monoclinic MgAl2Cl8 (C2/c, monoclinic) was studied in ML-r2SCAN+rVV10, where its hole effective mass equals 8.0 mₑ. Ba7UGeN2O9 (Pbcm) was studied in ML-r²SCAN, where its hole effective mass equals 4.1 mₑ. The (20-21) surface of UFe3PtRh3 (P3m1) was studied in ML-r²SCAN, where its surface formation energy equals 2.04 J/m^2. Within ML-r2SCAN+rVV10, Fm-3m LiF(100) on I41/a ZrGeO4(001) (remark: this method failed a lab check) is found to have a work of interfacial separation of 0.58 J/m^2. Within ML-r2SCAN with HSE06 band edges, a boron-for-carbon substitution in monoclinic C16H6S6 (C2/c, monoclinic) (remark: further charges may be stable) is found to have a (+1/0) defect level above the top of the valence band of 0.15 eV. A neutral sulfur vacancy in tetragonal HgZn7Se4S4 (P-42m, tetragonal) (S-rich regime) was studied in ML-r²SCAN, where its E_form equals 2.41 eV. Within ML-r2SCAN+rVV10, monoclinic NaCuReBr6 (P21, monoclinic) is found to have a compression modulus of 19.1 GPa. Within ML-r2SCAN+rVV10, a-BC (atomic ratio B:C = 56:44, density 1.972 g/cm³) (remark: a learned potential made the glass) is found to have a Young's modulus E of 216 GPa.